Na2Mg2(SO4)3 (P213) is known to have a room-temperature ML-estimated refraction index of 1.56.
Be3Al2Ge6O18 is known to have a room-temperature ML-estimated linear thermal expansion coefficient of 2.0 ppm/K.
Mg0.36Fe0.64O is known to have a room-temperature ML-estimated high-frequency dielectric constant of 4.51.
Cs3FeF6 is known to have a room-temperature ML-estimated high-frequency dielectric constant of 2.41.
Te5As4 (P-3m1) is known to have a room-temperature ML-estimated formation enthalpy of -0.10 eV/atom.
Nb3.2Al0.8 is known to have a room-temperature ML-estimated indentation hardness of 7.3 GPa.
ZrLaSb is known to have a room-temperature ML-estimated Debye temperature of 230 K.
KNb0.92Ta0.08TeO6 is known to have a room-temperature ML-estimated band gap of 3.87 eV.
VAlZn2 is known to have a room-temperature ML-estimated electrical resistivity of 23 μΩ cm.
Ta0.9Ca0.1C0.994 is known to have a room-temperature ML-estimated modulus of elasticity of 494 gigapascals.
Yb7O12 is known to have a room-temperature ML-estimated band gap of 5.06 eV.
W5BiB2 is known to have a room-temperature ML-estimated thermal conductivity k of 4.85 W/(m K).